Surrogate-model predictions

ML-predicted HSE06 hybrid DFT run on low quartz (SiO2), Li-C pair (Li_i–C_O) finished: E_bind (energy cost of separating the pair) for Fermi energy at the valence band edge = -1.64 eV
ML-estimated HSE06 hybrid DFT run on bixbyite Sc2O3, H-Fe pair (H_i–Fe_i) (remark: shallow levels aren't counted) finished: ε(0/-) − Ev = 4.61 eV
surrogate HSE06 hybrid DFT run on BN (F-43m), W on B's site next to interstitial Na (remark: shallow levels aren't counted) finished: ε(+/0) − Ev = 3.94 eV
ML-predicted HSE06 hybrid DFT run on Si2N2O (Cmc21), Mg on Si's site next to interstitial Ni finished: E_bind (energy cost of separating the pair) for Mg_Si^{2-} + Ni_i^{0} ⇌ (Mg_Si-Ni_i)^{2-} = 0.46 eV